Task: estimate the ML-r2SCAN+rVV10 result for orthorhombic RbP₄Ge (space group Pmn2₁, #31).
Answer: shear modulus 16.3 GPa

Task: estimate the ML-r2SCAN meta-GGA result for the (310) surface of Ti6As2O (space group C2/m).
Answer: surface energy 1.76 J/m²